Estimated by a model fitted to DFT

NiSb(10-11) [P63/mmc]/PdTe2(0001) [P-3m1] by ML-r²SCAN+rVV10 => work of separation per unit area 1.54 J/m2
ZrW2(100) [Fd-3m]/LaN(100) [Fm-3m] by ML-r²SCAN+rVV10 (remark: this method failed a lab check: work of separation) => work of separation per unit area 2.82 J/m2
CoO(100) [Fm-3m]/LaN(100) [Fm-3m] by ML-r²SCAN+rVV10 => work of separation per unit area 1.24 J/m2
Sr(10-10) [P63/mmc]/Pr(0001) [P63/mmc] by ML-r²SCAN+rVV10 => work of separation per unit area 1.1 J/m2
PbSe(110) [Fm-3m]/In4Te3(010) [Pnnm] by ML-r²SCAN+rVV10 => work of separation per unit area 0.45 J/m2
NiAl(110)/TiAl-terminated Ti3AlC(001) (antiperovskite type) by ML-r²SCAN+rVV10 (remark: this method has passed no lab check, and failed one on pairs that react) => interface separation energy 3.03 J/m2
TbHg(111) [Pm-3m]/ZnCN2(100) [I-42d] by ML-r²SCAN+rVV10 (remark: this method failed a lab check: work of separation) => work of separation per unit area 2.06 J/m2
BaNb7O9(001) [P4/mmm]/LaMg2(110) [Fd-3m] by ML-r²SCAN+rVV10 => work of separation per unit area 1.89 J/m2
K(110)/Ni2B(101) (CuAl2 type) by ML-r²SCAN+rVV10 (remark: this method has passed no lab check, and failed one on pairs that react) => interface separation energy 1.35 J/m2
Rh(111)/ZnGa2O4(001) (spinel type) by ML-r²SCAN+rVV10 (remark: this method failed a lab check: a work of adhesion's change between two substrates) => interface separation energy 1.43 J/m2
Fd-3m LaRu2(111) on P-31m SrSb2O6(11-20) by ML-r²SCAN+rVV10 (remark: this method failed a lab check: work of separation) => work of separation per unit area 3.07 J/m2
Cu3VS4(110) [P-43m]/BeSe(110) [F-43m] by ML-r²SCAN+rVV10 => work of separation per unit area 0.84 J/m2
ZrTe2(0001) [P-3m1]/NdOBr(001) [P4/nmm] by ML-r²SCAN+rVV10 (remark: this method failed a lab check: work of separation) => work of separation per unit area 0.2 J/m2
Cmcm TaB(001) on Pnma PdSi(101) by ML-r²SCAN+rVV10 => work of separation per unit area 3.99 J/m2
Fm-3m TiC(100) on P63/mmc MgMoN2(0001) by ML-r²SCAN+rVV10 (remark: this method failed a lab check: work of separation) => work of separation per unit area 1.87 J/m2
MoP(10-10) [P-6m2]/Mo3Ge(100) [Pm-3n] by ML-r²SCAN+rVV10 => work of separation per unit area 3.69 J/m2
C(0001) [P63/mmc]/TaN(11-20) [P-62m] by ML-r²SCAN+rVV10 => work of separation per unit area 0.45 J/m2
Nb5Se4(110) [I4/m]/MgB2(10-11) [P6/mmm] by ML-r²SCAN+rVV10 => work of separation per unit area 1.48 J/m2
Rh(111) [Fm-3m]/Bi2Ru2O7(100) [Fd-3m] by ML-r²SCAN+rVV10 => work of separation per unit area 1.82 J/m2
ThIr5(10-10) [P6/mmm]/ZrTe(10-11) [P-6m2] by ML-r²SCAN+rVV10 => work of separation per unit area 3.86 J/m2
Ni2In3(01-11) [P-3m1]/BaNbO3(100) [Pm-3m] by ML-r²SCAN+rVV10 => work of separation per unit area 1.28 J/m2
Hf3Al3C5(0001) [P63/mmc]/AgCuS(010) [Cmcm] by ML-r²SCAN+rVV10 (remark: this method failed a lab check: work of separation) => work of separation per unit area 2.17 J/m2
Cu3Al(021) [Pmmn]/Sc2C(01-11) [P-3m1] by ML-r²SCAN+rVV10 => work of separation per unit area 2.54 J/m2
PdTe(10-10) [P63/mmc]/AgAlO2(10-10) [P63/mmc] by ML-r²SCAN+rVV10 (remark: this method failed a lab check: work of separation) => work of separation per unit area 0.45 J/m2
NbB2(10-11) [P6/mmm]/Bi2O2Te(103) [I4/mmm] by ML-r²SCAN+rVV10 (remark: this method failed a lab check: work of separation) => work of separation per unit area 1.68 J/m2
ScGe(010) [Cmcm]/In2Ge2O7(110) [C2/m] by ML-r²SCAN+rVV10 (remark: this method failed a lab check: work of separation) => work of separation per unit area 2.26 J/m2
YCu5(10-10) [P6/mmm]/PtS(110) [P42/mmc] by ML-r²SCAN+rVV10 (remark: this method failed a lab check: work of separation) => work of separation per unit area 3.36 J/m2
MoS2(0001) [P63/mmc]/GaP(100) [F-43m] by ML-r²SCAN+rVV10 => work of separation per unit area 0.3 J/m2
ScNi2(111) [Fd-3m]/Mg(10-10) [P63/mmc] by ML-r²SCAN+rVV10 => work of separation per unit area 2.73 J/m2
MoO2(100) [P21/c]/RuGa2(001) [Fddd] by ML-r²SCAN+rVV10 (remark: this method failed a lab check: work of separation) => work of separation per unit area 1.69 J/m2
Ti(10-11) [P63/mmc]/Li(110) [Im-3m] by ML-r²SCAN+rVV10 => work of separation per unit area 1.91 J/m2
Fd-3m NdPt2(100) on P4/nmm BaHI(001) by ML-r²SCAN+rVV10 (remark: this method failed a lab check: work of separation) => work of separation per unit area 0.65 J/m2